amorphous Al–Si–Y–B–O–N (24.2 at.% Al, 12.1 at.% Si, 4.3 at.% Y, 2.6 at.% B, 28.4 at.% O and 28.4 at.% N) by ML-r²SCAN+rVV10 (remark: a learned potential made the glass) -> modulus of elasticity in tension 169 GPa
amorphous Si71La18W6Co5 oxynitride with 15% N by ML-r²SCAN+rVV10 (remark: a learned potential made the glass) -> modulus of elasticity in tension 82 GPa
amorphous FeHfLaZr (atomic ratio Fe:Hf:La:Zr = 35:29:20:16) by ML-r2SCAN (remark: a learned potential made the glass; the modulus is about 15% above a fully relaxed glass's) -> modulus of elasticity in tension 54 GPa
amorphous Si91Zr9 oxynitride with 45% N by ML-r²SCAN+rVV10 (remark: a learned potential made the glass) -> modulus of elasticity in tension 147 GPa
amorphous Si20.2Sr14.8La3.9O61.1 by ML-r²SCAN+rVV10 (remark: a learned potential made the glass) -> modulus of elasticity in tension 66 GPa
amorphous B25La9.8Si4.3O60.9 by ML-r²SCAN+rVV10 (remark: a learned potential made the glass) -> modulus of elasticity in tension 60 GPa
amorphous CoNiTa (atomic ratio Co:Ni:Ta = 47:35:18) by ML-r2SCAN (remark: a learned potential made the glass; the modulus is about 15% above a fully relaxed glass's) -> modulus of elasticity in tension 157 GPa
amorphous Ti17.2Nb12.8Si1.2O68.8 by ML-r²SCAN+rVV10 (remark: a learned potential made the glass) -> modulus of elasticity in tension 94 GPa
amorphous Si79N12Mg6Ti3 oxide by ML-r²SCAN+rVV10 (remark: a learned potential made the glass) -> modulus of elasticity in tension 69 GPa
amorphous Al58Si29Ta13 oxide by ML-r²SCAN+rVV10 (remark: a learned potential made the glass) -> modulus of elasticity in tension 108 GPa
amorphous B18.6Si14.2Zr3.6O63.6 by ML-r²SCAN+rVV10 (remark: a learned potential made the glass) -> modulus of elasticity in tension 42.9 GPa
amorphous SiBN:H (24 at.% Si, 21 at.% B, 31 at.% N and 24 at.% H, 2.449 g/cc) by ML-r²SCAN+rVV10 (remark: a learned potential made the glass) -> modulus of elasticity in tension 174 GPa
amorphous La33Zr5.8O61.2 by ML-r²SCAN+rVV10 (remark: a learned potential made the glass) -> modulus of elasticity in tension 84 GPa
amorphous K–Sc–O–N (62.9 at.% K, 4 at.% Sc, 24.1 at.% O and 8.9 at.% N) by ML-r²SCAN+rVV10 (remark: a learned potential made the glass) -> modulus of elasticity in tension 20.5 GPa
amorphous Ta13Ge11.8W4.7O70.4 by ML-r²SCAN+rVV10 (remark: a learned potential made the glass) -> modulus of elasticity in tension 61 GPa
amorphous Zn73Sn19Al8 oxide by ML-r²SCAN+rVV10 (remark: a learned potential made the glass) -> modulus of elasticity in tension 105 GPa
amorphous InWGeAs (atomic ratio In:W:Ge:As = 39:39:14:8) by ML-r²SCAN+rVV10 (remark: a learned potential made the glass) -> modulus of elasticity in tension 81 GPa
amorphous Zr–Al–O–N (19.9 at.% Zr, 19.1 at.% Al, 45.7 at.% O and 15.2 at.% N) by ML-r²SCAN+rVV10 (remark: a learned potential made the glass) -> modulus of elasticity in tension 153 GPa
amorphous GeSbTeS (atomic ratio Ge:Sb:Te:S = 17:55:10:18) by ML-r²SCAN+rVV10 (remark: a learned potential made the glass) -> modulus of elasticity in tension 30.8 GPa
amorphous CaSbS (atomic ratio Ca:Sb:S = 32:51:17) by ML-r²SCAN+rVV10 (remark: a learned potential made the glass) -> modulus of elasticity in tension 36.1 GPa
amorphous Al24.1Si11.5P1.5O62.9 by ML-r²SCAN+rVV10 (remark: a learned potential made the glass) -> modulus of elasticity in tension 111 GPa
amorphous Si–Al–O–N (24.2 at.% Si, 16.8 at.% Al, 29.5 at.% O and 29.5 at.% N) by ML-r²SCAN+rVV10 (remark: a learned potential made the glass) -> modulus of elasticity in tension 180 GPa
amorphous Sn22.6Ca10.9Al4.1O62.3 by ML-r²SCAN+rVV10 (remark: a learned potential made the glass) -> modulus of elasticity in tension 108 GPa
amorphous WBCH (atomic ratio W:B:C:H = 11:24:10:55, 2.376 g/cc) by ML-r²SCAN+rVV10 (remark: a learned potential made the glass) -> modulus of elasticity in tension 276 GPa